Compound & Symmetry & System & Functional & Energy cost of swapping two nearby atoms [eV] \\
\hline
MoO$_{12}$Sc$_6$ & No. 148 & one molybdenum and one scandium atom with their lattice sites swapped, charge: 0 & ML-r2SCAN meta-GGA & 1.14 \\
AlSe$_3$Si & No. 148 & one aluminum and one silicon atom with their lattice sites swapped, charge: 0 & ML-r2SCAN+rVV10 & 1.75 \\
Mg4Sb2O9 & P-3c1 & Mg and Sb on each other's sites, charge: 0 & ML-r2SCAN meta-GGA & 2.53 \\
As$_3$CNb$_4$ & No. 194 & one carbon and one arsenic atom with their lattice sites swapped, charge: 0 & ML-r2SCAN meta-GGA & 3.50 \\
N$_4$Ta$_3$Ti & No. 139 & one titanium and one tantalum atom with their lattice sites swapped, charge: 0 & ML-r2SCAN meta-GGA & -0.47 \\
Sr3AlFeO6 & P-4 & Sr and Al on each other's sites, charge: 0 & ML-r2SCAN meta-GGA & 3.50 \\
La2TiCoS3N2 & Pnma & S and Ti on each other's sites, charge: 0 & ML-r2SCAN+rVV10 & 6.23 \\
Sn3Mo & P4/mmm & Mo and Sn on each other's sites, charge: 0 & ML-r2SCAN meta-GGA & 2.68 \\
SeSn$_2$Te & No. 11 & one tellurium and one selenium atom with their lattice sites swapped, charge: 0 & ML-r2SCAN+rVV10 & 0.06 \\
MnFeSn2O6 & P1 & Fe and Mn on each other's sites, charge: 0 & ML-r2SCAN+U & 0.07 \\
O$_7$Ra$_3$Sr$_4$ & No. 71 & one radium and one strontium atom with their lattice sites swapped, charge: 0 & ML-r2SCAN meta-GGA & -0.15 \\
calcium metagermanate (CaGeO$_3$) & No. 62 & one calcium and one germanium atom with their lattice sites swapped, charge: 0 & ML-r2SCAN meta-GGA & 4.63 \\